Machine-learning estimates, not calculations

| Crystal | Functional | Remark | Work per unit area to separate the interface into two free surfaces [J m⁻²] |
|---|---|---|---|
| Cmcm TaB(001)/Imm2 Cu₂GeTe₃(010) stack | estimated r2SCAN+rVV10 | - | 2.15 |
| P6₃/mmc Nb₂AlC(101̄0)/Pm3̄m YbPd(110) stack | estimated r2SCAN+rVV10 | - | 1.91 |
| P4₂/mnm V₈N(100)/P6₃/mmc SrCuAs(112̄0) stack | estimated r2SCAN+rVV10 | this method failed a lab check: work of separation | 2.52 |
| Im3̄m Mo(100)/P3̄m1 CaCd₂P₂(101̄1) stack | estimated r2SCAN+rVV10 | this method failed a lab check: work of separation | 2.66 |
| Cmcm SrSn(010)/Pbcm CaNb₂O₄(010) stack | estimated r2SCAN+rVV10 | this method failed a lab check: work of separation | 0.82 |
| I-42d AgAlSe2(110) on P-4m2 Si3Ge(210) [diamond structure (310)] | estimated r2SCAN+rVV10 | - | 1.37 |
| Fd3̄m Fe₃O₄(100)/Pm3̄m ScAl₃(110) stack | estimated r2SCAN+rVV10 | - | 2.52 |
| P6₃/mmc Ti(101̄0)/P4/nmm BaHBr(001) stack | estimated r2SCAN+rVV10 | this method failed a lab check: work of separation | 0.88 |
| P6₃/mmc CuAlO₂(112̄0)/Pmc2₁ AlGaN₂(100) [wurtzite (11-20)] stack | estimated r2SCAN+rVV10 | - | 2.05 |
| Pm-3m Ca3PN(100) on Fm-3m PbTe(100) | estimated r2SCAN+rVV10 | - | 1.08 |
| Pnma PtGe(001)/Pm3̄m KMgF₃(100) stack | estimated r2SCAN+rVV10 | this method failed a lab check: work of separation | 0.36 |
| Imma Zn₂SnO₄(010) [spinel (110)]/C2/c LuNbO₄(010) stack | estimated r2SCAN+rVV10 | - | 1.26 |